Estimates for ideal, clean interfaces

ML-r2SCAN+rVV10 run on P63/mmc Cr2AlC(0001) on Fdd2 Y3Ge5(010) finished: work per unit area to separate the interface into two free surfaces = 3.3 J/m²
ML-r2SCAN+rVV10 run on InP (110) on a Sr3BiN (110) substrate finished: work per unit area to separate the interface into two free surfaces = 0.8 J/m²
ML-r2SCAN+rVV10 run on HfSiO4 (100) covered by Sn (100) (remark: this method failed a lab check: a work of adhesion's change between two substrates) finished: reversible work per unit area to separate the interface into two free surfaces = 0.5 J/m²
ML-r2SCAN+rVV10 run on SrTiO3 (110) on a LiCl (100) substrate finished: work per unit area to separate the interface into two free surfaces = 0.6 J/m²
ML-r2SCAN+rVV10 run on TaC (110) covered by Al (111) (remark: this method has passed no lab check, and failed one on pairs that react) finished: reversible work per unit area to separate the interface into two free surfaces = 3.7 J/m²
ML-r2SCAN+rVV10 run on RhSi (110) covered by Os (0001) (remark: this method has passed no lab check, and failed one on pairs that react) finished: reversible work per unit area to separate the interface into two free surfaces = 3.9 J/m²
ML-r2SCAN+rVV10 run on R-3m Ti8C5(01-15) on P63/mmc YCuO2(10-10) (remark: this method failed a lab check: work of separation) finished: work per unit area to separate the interface into two free surfaces = 1.8 J/m²
ML-r2SCAN+rVV10 run on Ti2O (0001) on a ZrTe3 (001) substrate finished: work per unit area to separate the interface into two free surfaces = 2.3 J/m²